Machine-learning estimates for known or invented materials:

Formula; Symmetry; System; Method; Remark; Result
Mn4Pd7Pt; P-1; -; ML-r²SCAN; -; D(EF) 0.40 per eV per atom
LaAgZn2In; Imm2; -; ML-r²SCAN; -; minimum reflectance of the dip 47 %
K7RbGa7CoPo16; I4/mcm; -; ML-HSE; -; mean atomic volume 37 Å3/atom
RbHf3Sb5; P6/mmm; -; ML-r2SCAN+rVV10; -; elastic stiffness constant C11 90 GPa
CeNaF5; C2/c; -; ML-r²SCAN; -; density of states effective mass of holes 11 m_0
Y2SnIn; Amm2; -; ML-r²SCAN; -; reflectivity for light of wavelength 550 nm 44 %
GeOF2; P4/mmm; -; ML-r²SCAN; -; energy offset of the second conduction band from the first 3.9 eV
SrAgSeF; P4/nmm; -; ML-r2SCAN + SOC; -; r2SCAN-calculated gap including spin-orbit effects 1.5 eV
P63/mmc ZrNi3(10-10) on Fm-3m Li2O(111); -; -; ML-r2SCAN+rVV10 with HSE06 band edges; this method failed a lab check; hole barrier height 3.5 eV
YZnSbO; R-3m; -; ML-r2SCAN shifted to the HSE06 gap; -; energy at which direct absorption first reaches 1 per micrometre 1.9 eV
Hf2Zn20Ir3; P-43m; -; ML-r²SCAN; -; Poisson's ratio 0.30
BaYNi2P2; P-3m1; -; ML-r²SCAN; -; longitudinal wave velocity 5.3 km/s
Im-3m Ta(110) on Cmcm Nb2B3(010); -; -; ML-r2SCAN+rVV10; -; ΔΦ (Ta relative to Nb2B3) 0.8 eV
Li6MoN4; P42/nmc; at 300 K; ML-r²SCAN; -; volumetric specific heat at constant volume 3.0 MJ/(m³ K)
cubic Ag3PO4(110)/orthorhombic LiC(011) junction; -; -; ML-r2SCAN+rVV10; -; interfacial dipole 1.0 eV
TiReTcTe; P4/nmm; -; ML-r²SCAN; -; elastic stiffness constant C33 239 GPa
RbNa2CrBr6; R-3; -; ML-r2SCAN+U+rVV10; -; electron mass m* in the basal (ab) plane 7 m_0
cubic Y2C3(110)/cubic SrTiO3(110) junction; -; -; ML-r2SCAN+rVV10; -; interfacial dipole -1.1 eV
sodium tetrachlorobismuthate; P21/c; -; ML-r²SCAN; -; shear-wave speed cs 1.5 km/s
Cd3GeSe2F6; C2/m; -; ML-r²SCAN; -; energy offset of the second conduction band from the first 1.9 eV
NCo; R-3m; -; ML-r2SCAN+rVV10; -; average imaginary part of the interband relative permittivity (800–2500 nm) 41
Ca3(SO4)2(SeO4); I41/amd; -; ML-r²SCAN; -; elastic modulus 95 GPa
Ba6PS4; Cmcm; -; ML-r2SCAN+rVV10; -; formation energy per atom including spin-orbit coupling -2.1 eV per atom
SrMg4Pd2; P42/mnm; -; ML-r²SCAN; -; ε2 at 1.5 eV excluding the intraband (Drude) term 18